Surrogate-model predictions

## Cmcm YGe(111) grown on I4/mmm ZrH2(101)
ML-estimated r2SCAN+rVV10 results
separation work: 1.8 J m⁻²

## Fm-3m KH(110) grown on Pm-3m KZnF3(100)
ML-estimated r2SCAN+rVV10 results
separation work: 1.6 J m⁻²

## Fm-3m Ir(111) grown on I-42m Cu2ZnGeS4(103)
ML-estimated r2SCAN+rVV10 results
remark: this method failed a lab check: work of separation
separation work: 2.1 J m⁻²

## P63/mmc BN(0001) grown on R-3m KErTe2(0001)
ML-estimated r2SCAN+rVV10 results
separation work: 0.2 J m⁻²

## Fm-3m PbTe(110) grown on Fm-3m CaTe(100)
ML-estimated r2SCAN+rVV10 results
separation work: 0.5 J m⁻²

## Fm-3m Pd(100) on Cmcm KCuO2(010)
ML-estimated r2SCAN+rVV10 results
remark: this method failed a lab check: work of separation
separation work: 0.3 J m⁻²

## Pm-3m NdZn(110) grown on Pnma Nb2C(100)
ML-estimated r2SCAN+rVV10 results
separation work: 3 J m⁻²

## Fm-3m Au(100) grown on R-3m CuAlO2(01-12)
ML-estimated r2SCAN+rVV10 results
remark: this method failed a lab check: work of separation
separation work: 1.1 J m⁻²

## Im-3m Nb(110) grown on P4/nmm SnO(001)
ML-estimated r2SCAN+rVV10 results
remark: this method failed a lab check: work of separation
separation work: 1.5 J m⁻²

## P63/mmc ZrNi3(0001) on P42/mnm MgH2(101)
ML-estimated r2SCAN+rVV10 results
remark: this method failed a lab check: work of separation
separation work: 2.2 J m⁻²

## P-6m2 MoP(10-10) grown on Pbam Ti9Se2(010)
ML-estimated r2SCAN+rVV10 results
separation work: 2.6 J m⁻²

## Pm-3m YZn(110) grown on Pm-3m CoGa(110)
ML-estimated r2SCAN+rVV10 results
separation work: 2.9 J m⁻²

## Im-3m Ta(100) grown on I-42d AgAlSe2(101)
ML-estimated r2SCAN+rVV10 results
remark: this method failed a lab check: work of separation
separation work: 2.6 J m⁻²

## P63/mmc Zn(0001) grown on P4132 Ta3Al2C(100)
ML-estimated r2SCAN+rVV10 results
separation work: 3 J m⁻²

## P-31m Ta2N(10-10) grown on P63/mmc Os(10-10)
ML-estimated r2SCAN+rVV10 results
separation work: 5 J m⁻²

## I41md NbAs(103) on I4/mmm VNi3(001)
ML-estimated r2SCAN+rVV10 results
separation work: 3.6 J m⁻²